| formula | space group | case | functional | remark | result |
|---|---|---|---|---|---|
| W5Si3/Si(110) interface | - | - | ML-DFT-r2SCAN | - | interfacial energy per unit area (γ_int) 1.42 J/m² |
| film of tetragonal TiAl3(112) on cubic C(111) | - | - | ML-r²SCAN+rVV10 | this method failed a lab check | work of separation per unit area 5.60 J/m² |
| Ba3CaY4Sn3 | I-43d | - | ML-DFT-r2SCAN | - | ωp 1.08 eV |
| Mo-Pd-Mg compound Mo3Pd25Mg4 | Pm-3m, #221 | - | ML-DFT-r2SCAN | - | predicted band gap Eg 0.00 eV |
| non-crystalline Zn–Zr–Mg–Hf–O (17.4 at.% Zn, 15 at.% Zr, 4 at.% Mg, 4 at.% Hf and 59.5 at.% O) | - | - | ML-r²SCAN+rVV10 | a learned potential made the glass | gravimetric density 5.87 g/cm^3 |
| Pm-3m Ti3AlN(111) on Fm-3m GeTe(100) | - | - | ML-r²SCAN+rVV10 with HSE06 band edges | this method failed a lab check | n-SBH 0.26 eV |
| silver aluminum sulfide AgAlS2 | I-42d, #122 | Cr_{Al} | an ML model of the study of a defect (r²SCAN, against HSE06's band edges) | further charges may be stable | ΔEf of the defect at midgap under optimal growth conditions for its formation 1.20 eV |
| iron copper palladium fluoride FeCu2Pd2F15 | P-1, #2 | - | ML-r²SCAN+U | - | conduction-band effective mass 4.4 m₀ |
| Ga-Ag compound GaAg | Pm-3m, #221 | (211)-oriented surface | ML-DFT-r2SCAN | - | electron work function 4.35 eV |
| a-TiZrB (atomic ratio Ti:Zr:B = 59:37:4) | - | - | ML-DFT-r2SCAN | a learned potential made the glass | formation energy relative to the pure elements 0.10 eV per atom |
| lead protactinium oxide Pb2Pa2O7 | Cmmm, #65 | Ru_{i} | an ML model of the study of a defect (r²SCAN, against HSE06's band edges) | further charges may be stable | ΔEf of the defect at midgap under optimal growth conditions for its formation 2.57 eV |
| amorphous Si54Ba37Ca9 oxide | - | - | ML-r²SCAN with HSE06's shift | a learned potential made the glass; this method failed a lab check | predicted Tauc optical gap 6.02 eV |
| silver cadmium indium sulfide AgCdInS3 | P-1, #2 | neutral Vac_{S}, in the sulfur-rich limit | ML-DFT-r2SCAN | - | defect formation energy 1.88 eV |
| CaCu2V2O8 | P-1 | - | ML-DFT-r2SCAN | - | shear modulus μ 35.0 GPa |
| zirconium nickel boride ZrNiB | P-62m, #189 | - | ML-DFT-r2SCAN | - | ωp 3.46 eV |
| lithium zinc fluoride LiZnF3 | Pnma, #62 | - | ML-DFT-r2SCAN | - | predicted band gap Eg 5.34 eV |
| Cs3Ba4InGe6H6O22 | P3m1, #156 | - | ML-DFT-r2SCAN | - | conduction-band effective mass 0.46 m₀ |
| Cs2Tl3F5 | C2/m | (001) surface, from the bulk band edges | ML-r²SCAN+U | - | valence band maximum below the vacuum level 4.97 eV |
| K3MnAl12ZnPd4 | Pc, #7 | - | ML-DFT-r2SCAN | - | bulk modulus K 46.0 GPa |
| Fe2GeO | Ima2, #46 | - | ML-DFT-HSE06 | - | predicted band gap Eg 0.00 eV |
| C15H18N2O3 | P-1, #2 | - | ML-r²SCAN+rVV10 | - | predicted band gap Eg 2.86 eV |
| non-crystalline La–Si–Ge–O (17.8 at.% La, 16 at.% Si, 2.5 at.% Ge and 63.7 at.% O) | - | - | ML-r²SCAN with HSE06's shift | a learned potential made the glass; this method failed a lab check | predicted Tauc optical gap 6.12 eV |
| Ga2Al4O9 | P-3c1 | interstitial Mg | an ML model of the study of a defect (r²SCAN, against HSE06's band edges) | further charges may be stable | ΔEf of the defect at midgap under optimal growth conditions for its formation 2.88 eV |
| barium oxide BaO | P6_3/mmc, #194 | K_{Ba} | ML-r²SCAN with HSE06 band edges | further charges may be stable | E(0/−) - E_VBM 0.45 eV |